ML estimates:

| Crystal | Theory | Remark | Barrier height for electrons going from the substrate to the film [eV] |
|---|---|---|---|
| film of F-43m aluminum arsenide (110) on R-3m Bi2Te2S (0001), coincidence cell 2 | ML-r²SCAN+rVV10 with HSE06 band edges | - | 1.64 |
| film of F-43m beryllium selenide (110) on P-3m1 MgBe2N2 (0001) | ML-r²SCAN+rVV10 with HSE06 band edges | - | -2.59 |
| Fd-3m Ge(100) on I4/mmm BaO2(001) | ML-r²SCAN+rVV10 with HSE06 band edges | - | -1.53 |
| film of P31c silicon nitride (10-10) on Fm-3m lithium fluoride (100) | ML-r²SCAN+rVV10 with HSE06 band edges | - | -1.11 |
| I23 Bi12GeO20(110) on P2/c Lu2WO6(100) | ML-r²SCAN+rVV10 with HSE06 band edges | - | -0.23 |
| film of Pm-3m lanthanum aluminate (100) on Fm-3m strontium oxide (100) | ML-r²SCAN+rVV10 with HSE06 band edges | - | 0.12 |
| film of P-4m2 Si3Ge (210) [diamond structure (310)] on Fm-3m cesium hexachloroplumbate(IV) (110) | ML-r²SCAN+rVV10 with HSE06 band edges | - | 0.42 |
| film of P4/nmm bismuth oxyiodide (001) on Cmc21 bismuth metasilicate (100) | ML-r²SCAN+rVV10 with HSE06 band edges | - | -1.16 |
| film of P63/mmc copper scandium oxide (11-20) on F-43m gallium phosphide (100) | ML-r²SCAN+rVV10 with HSE06 band edges | - | 0.46 |
| film of C2 barium dititanate (10-1) on P4/mmm Ca3BN3 (110) | ML-r²SCAN+rVV10 with HSE06 band edges | - | -0.58 |
| film of P63/mmc manganese telluride (10-10) on P63mc aluminum nitride (11-20) | ML-r²SCAN+rVV10 with HSE06 band edges | - | -2.16 |
| Fd-3m C(100) on Fd-3m ZnAl2O4(100), fit 2 | ML-r²SCAN+rVV10 with HSE06 band edges | - | 1.90 |
| film of P63/mmc lanthanum fluoride selenide (0001) on Fd-3m silicon (100), coincidence cell 2 | ML-r²SCAN+rVV10 with HSE06 band edges | - | -0.11 |
| film of Fd-3m germanium (110) on P21/m hafnium triselenide (001), coincidence cell 2 | ML-r²SCAN+rVV10 with HSE06 band edges | - | 0.46 |
| film of Pnma lead chloride (001) on P42/nmc thorium dioxide (001) | ML-r²SCAN+rVV10 with HSE06 band edges | - | -1.73 |
| film of Pnnm ruthenium diantimonide (101) on F-43m gallium nitride (100) | ML-r²SCAN+rVV10 with HSE06 band edges | - | -0.54 |
| film of Fm-3m rubidium hydride (100) on P-3m1 hafnium disulfide (0001) | ML-r²SCAN+rVV10 with HSE06 band edges | - | 3.27 |
| film of Pnma Ba3GeO (010) on Cmce Ta3I7 (001) | ML-r²SCAN+rVV10 with HSE06 band edges | - | 0.06 |
| film of Fm-3m lead fluoride (110) on C2/m HgCdO2 (010) | ML-r²SCAN+rVV10 with HSE06 band edges | - | 2.46 |
| P63/mmc GaSe(0001) on F-43m YNiSb(110) | ML-r²SCAN+rVV10 with HSE06 band edges | - | 0.04 |
| film of Ia-3 gadolinium oxide (110) on I41/amd calcium chromate (100) | ML-r²SCAN+rVV10 with HSE06 band edges | 4f levels left out | 3.33 |
| Pbam Pb3O4(100) on I-42d CuInSe2(110) | ML-r²SCAN+rVV10 with HSE06 band edges | - | -0.01 |
| P212121 KAs(001) on P63/mmc MoTe2(0001), fit 2 | ML-r²SCAN+rVV10 with HSE06 band edges | - | 1.07 |
| film of Pnma strontium hafnate (010) on R-3 calcium stannate (10-14) | ML-r²SCAN+rVV10 with HSE06 band edges | - | 1.38 |